| crystal | symmetry | method | remark | predicted band gap [eV] |
|---|---|---|---|---|
| Li4(BH4)3F | P2/c | ML-r2SCAN+rVV10 | - | 6.77 |
| BaPd2Ga3 | P6/mmm | ML-r²SCAN | - | 0.00 |
| K4BiNp3S8 | P-1, triclinic | ML-TASK | - | 1.30 |
| YBi17B6O36 | P1, triclinic | ML-r2SCANh | - | 3.74 |
| Cs4Ca3Cl10 | I4/mmm, tetragonal | ML-r2SCAN+rVV10 | - | 5.88 |
| Ta4TiNb2Mo10 | P2_1/m, monoclinic | ML-r²SCAN | - | 0.00 |
| Mg3VO4 | I4_132, cubic | ML-r2SCAN+U | - | 2.63 |
| LiAl2In3SnSb4 | P4_2/nmc, tetragonal | ML-r²SCAN | - | 0.34 |
| PrGa2Si2 | I4/mmm, tetragonal | ML-r²SCAN | 4f levels left out | 0.00 |
| Ti2BeB3 | Imm2, orthorhombic | ML-r²SCAN | - | 0.00 |
| Hg5NiTa36O96 | Pm, monoclinic | ML-r²SCAN | - | 1.83 |
| InGaS | P4/nmm | ML-r²SCAN | - | 0.00 |
| Sc2Zn2Nb | P4/mbm | ML-r²SCAN | - | 0.00 |
| ScFO2 | Cmme | ML-r²SCAN | - | 3.46 |
| SrIn4Si6W5Au4 | P6_3mc, hexagonal | ML-r²SCAN | - | 0.00 |
| Ba5Ag2Au | C2/c, monoclinic | ML-r²SCAN | - | 0.00 |
| NiPdZn | C2/m, monoclinic | ML-r²SCAN | - | 0.00 |
| Lu10Ni2Rh3S5 | R-3m | ML-r²SCAN | - | 0.00 |
| Zn2C | P-1 | ML-r²SCAN | - | 0.00 |
| In5SnBi4 | P4/mmm | ML-r2SCAN+rVV10 | - | 0.00 |
| C18H26Lu2N2O20 | P-1, triclinic | ML-r2SCAN+rVV10 | - | 3.65 |
| Sr4Ru6S18F | I23, cubic | ML-r²SCAN | - | 0.00 |
| Li5H5Se3S2 | Ama2, orthorhombic | ML-r²SCAN | - | 3.16 |
| Nb2PtSe6 | P-3m1, trigonal | ML-r²SCAN | - | 0.00 |